Values estimated by a neural network (not calculations)

[ML-HSE06] ordered CdTe0.25Se0.25S0.5(102) slab in I-42m, from the bulk band edges: valence band maximum below the vacuum level = 6.21 eV
[ML-r²SCAN] I4KLa(001) slab in P2/c, from the bulk band edges: valence band maximum below the vacuum level = 6.60 eV
[ML-HSE06] TiPtGe in F-43m, (100) surface, from the bulk band edges: valence band maximum below the vacuum level = 4.97 eV
[ML-HSE06] BaCd2F6(10-10) slab in P-31m, from the bulk band edges: valence band maximum below the vacuum level = 8.94 eV